Rough figures, taken from calculations and perturbed at random.

At the approximate r²SCAN level, the solute-vacancy binding energy (positive = attractive) for diffusion of aluminum-site niobium via aluminum vacancies in fcc aluminum is about 0.2 eV.
As for substitutional Se on the As site at the In0.5Al0.5As/In0.5Ga0.5As(001) interface (at a coverage of 1.44 × 10¹⁴ atoms cm⁻²), the energy to transfer the dopant from the In0.5Ga0.5As interior to the interface with approximate r²SCAN comes out at about 0.06 eV.
Approximate PBE0 puts the (-1/-3) level relative to the valence band maximum for the hafnium–vacancy complex (HfAl–VO) in θ-alumina (C2/m, No. 12) (remark: at or just beyond a band edge in HSE06) at about 7.02 eV.
Using approximate HSE, we find that the pair binding energy for neutral pair from neutral constituents (positive = bound) for the hafnium–vacancy complex (HfSi–VO) in α-quartz silica is -0.06 eV.
The lowest energy found relative to the nearest-neighbour configuration for defects 4.24 Å apart in charge state -1 for C on O's site next to Nb on Hf's site in monoclinic HfO2 (P21/c), according to approximate r²SCAN, is 1.45 eV.
The table lists the approximate r²SCAN ΔE_seg (bulk Si → interface) for O as an interstitial at the interface of Si on Si0.75Ge0.25(001) (0.83×10¹⁴ per cm²) (remark: the alloy is an ordered stand-in; a nearly equal site gives another shift) as -0.1 eV.
For the site energy inside Si0.5Ge0.5 with respect to that inside Ge of As in place of Ge or Si at the interface of Si0.5Ge0.5 on Ge(001) (1.55×10¹⁴ per cm²) (remark: the alloy is an ordered stand-in), approximate HSE yields -0.23 eV.
Our approximate HSE estimate of the ΔE_seg (bulk Ge → interface) for the GaAs/Ge(110) heterojunction with B replacing an interfacial Ge atom (at a coverage of 1.46 × 10¹⁴ atoms cm⁻²) is about 0.06 eV.
In the case of Mg on Hf's site next to N on O's site in HfZrO4 (Pc, an ordered alloy), the pair binding energy for Mg_Hf′′ + N_O^{•} → (Mg_Hf–N_O)′ (positive = bound) from approximate HSE is about 0.89 eV.
Result for the magnesium–carbon complex (Mg_C–C_i) in carbon (Fd-3m, No. 227) (remark: Mg_C–C_i(0) has rearranged away from the named sites), approximate HSE level, pair binding energy for neutral pair from neutral constituents (positive = bound): about 5.00 eV.
The approximate r²SCAN (VASP, relaxed) prediction for the E_seg (bulk → site) of S substituting for Ge in plane 1 at the interface of amorphous Ti0.33(Si,Ge)0.67 on Si0.5Ge0.5 (site 4, with 2 Ti, 2 Ge and 1 Si neighbors, sample 2) is about -2.01 eV.
For a system consisting of Sb_Si at the a-Ti0.50(Si,Ge)0.50/Si0.5Ge0.5 contact (sample 11, plane 2, site 1, neighbours: 3 Ge, 1 Si), the approximate r²SCAN (VASP, relaxed, k points: 4, spin orbit: False) E_seg (bulk → site) is about -0.73 eV.
